Estimates for ideal, clean interfaces

crystal	method	remark	work of separation [J/m²]
antifluorite Rh₂P(111) deposited on L12 ThRh₃(110)	surrogate r²SCAN+rVV10	-	3.3
orthorhombic CaZrO₃(100) deposited on cubic TiCoSb(110)	surrogate r²SCAN+rVV10	-	2.2
trigonal ZrTe₂(0001) deposited on C15 HfMo₂(111)	surrogate r²SCAN+rVV10	-	1.98
hexagonal LaCu₂(0001) deposited on hcp Os(0001)	surrogate r²SCAN+rVV10	-	3.86
cubic TaIr₃(100) deposited on orthorhombic Ba₃P₄(110)	surrogate r²SCAN+rVV10	this method failed a lab check: work of separation	2.7
rhombohedral CaUO₄(01-12) deposited on cubic ZnSe(100)	surrogate r²SCAN+rVV10	-	0.63
In(101) on LiYF4(101) (scheelite structure)	surrogate r²SCAN+rVV10	this method failed a lab check: a work of adhesion's change between two substrates	0.29
cubic CoSi(100) deposited on orthorhombic PbCl₂(100)	surrogate r²SCAN+rVV10	this method failed a lab check: work of separation	0.86